These calculated values have been blurred a little, so none is exact

{"compound": "α-quartz germanium dioxide", "space_group": "No. 152", "system": "N_{O}-Y_{Ge}", "method": "approximate hybrid DFT (HSE06)", "remark": "N_O–Y_Ge can rearrange into a lower defect; Y_Ge can rearrange into a lower defect", "pairing energy for neutral pair from neutral constituents (energy released on pairing) [eV]": 0.77}
{"compound": "monoclinic hafnium oxide", "system": "S_{O}-V_{Hf}", "method": "approximate hybrid DFT (HSE06)", "remark": "S_O–v_Hf(0) can rearrange into a lower defect; S_O–v_Hf can rearrange into a lower defect; the host may rearrange around v_Hf(0)", "pairing energy for neutral pair from neutral constituents (energy released on pairing) [eV]": 7.25}
{"compound": "cadmium telluride", "system": "Ag_{Cd}-Cl_{Te}", "method": "approximate hybrid DFT (HSE06)", "pairing energy for neutral pair from neutral constituents (energy released on pairing) [eV]": 2.24}
{"compound": "bixbyite indium oxide", "space_group": "No. 206", "system": "C_{i} diffusion, q=+4", "method": "approximate hybrid DFT (HSE06)", "3D migration barrier [eV]": 1.5}